Calculated results with some random noise added

## 4H-CSi [P6₃mc], B_Si–B_C complex
approximate HSE06 results
pair binding energy ((B_C-B_Si)⁰ formed from B_C⁰ + B_Si⁰, positive if bound): 1.68 eV

## diamond-cubic Ge [Fd-3m], Al on Ge's site next to S on Ge's site
approximate HSE06 results
(−/0) acceptor level above the valence band: 1.16 eV

## wurtzite GaN [P6₃mc], As_N–As_N complex
approximate HSE06 results
pair binding energy ((As_N-As_N)⁺ formed from As_N⁰ + As_N⁺, positive if bound): 0.88 eV

## β-Ga₂O₃ [C2/m], Hᵢ–C_O complex
approximate HSE06 results
remark: C_O–H_i(+5) may not be converged; the host may rearrange around C_O–H_i(+5)
pair binding energy ((C_O-Hᵢ)⁵⁺ formed from C_O⁴⁺ + Hᵢ⁺, positive if bound): -0.97 eV